A fitted model's guesses for known or invented materials.

When a (201̄) slab of Cr₂CuSi₃Te₇ (C2/m) is calculated with ML-DFT-r2SCAN, the adsorption energy of O by r2SCAN is 0.17 eV.
We ran ML-r²SCAN+rVV10 on Sn3Ge3Mo2Se6S6 (Pm) and found that its energy of formation is -0.52 eV/atom.